# ML estimates for real and hypothetical materials (not first-principles results)

When the copper beryllium gallium oxide CuBe₃GaO₅ (P3m1) is calculated with ML-r²SCAN, the electron effective mass along [001] is 0.9 m_e.
We ran ML-r²SCAN on Ga₅Al(BO₃)₆ (P3̄) and found that its electron effective mass along [001] is 0.6 m_e.